Machine-learning estimates, not calculations

{"formula": "tungstenite (WS2)", "sg": "P63/mmc", "case": "defect pair of a Si-on-W substitution and a Sr-on-W substitution", "xc": "ML-HSE06", "binding energy (energy released on pairing) for Fermi level in the middle of the gap [eV]": 0.73}